formula & symmetry & system & method & work function Φ [eV] \\
\hline
Ca$_{2}$Th$_{3}$N$_{5}$ & I4/mmm, tetragonal & (001)-oriented surface & ML-DFT (PBEsol) & 2.05 \\
Mg$_{2}$HfN$_{2}$ & R$\bar{3}$m, rhombohedral & (10$\bar{1}$1)-oriented surface & ML-r2SCAN+rVV10 & 3.37 \\